Neural-network predictions (not calculations):

formula  functional  remark  n-type Schottky barrier height [eV]
SrCl₂(111) (Fm3̄m) with an Au(110) (Fm3̄m) overlayer  ML-r2SCAN+rVV10 with HSE06 band edges  this method failed a lab check  3.16
CaFI(001) (P4/nmm) with a NbAs₂(101̄) (C2/m) overlayer  ML-r2SCAN+rVV10 with HSE06 band edges  this method failed a lab check  2.59
GeS(100) (Pnma) with a NbGe₂(101̄1) (P6₂22) overlayer  ML-r2SCAN+rVV10 with HSE06 band edges  this method failed a lab check  0.86
P63/mcm Sc5Ge3(0001) on F-43m LiZnP(110)  ML-r2SCAN+rVV10 with HSE06 band edges  this method failed a lab check  0.79